Estimates, from a fitted model

Columns: ML-estimated formation enthalpy [eV/atom]; ML-estimated thermal conductivity κ [W/m·K]; ML-estimated melting point [kelvin]
Br2F8Pb, -1.30 0.70 357
CeOs2, -0.26 8.4 2111
CsMnV2O9, -2.02 1.77 881
Ag3Cs2I9Pd, -0.68 0.278 608
Eu2Fe5BrO9, -2.14 4.12 1690
Cl6F6, -0.50 1.77 176
Br5ClCo2Hg, -0.70 0.81 615
GeNiO15Se6, -1.04 2.17 849
Ca2H2Se5Si, -1.09 1.24 924
As6Ni, -0.09 12.9 794
Eu31Ge20, -0.81 1.34 1512
As4K5Re, -0.45 1.17 1031
S7Tb2Ti2, -1.86 0.96 1539
BIr4Te8, -0.32 2.29 1470
RhSbSc [F-43m], -1.04 11.3 1720
Sr(ReO4)2, -2.04 1.96 966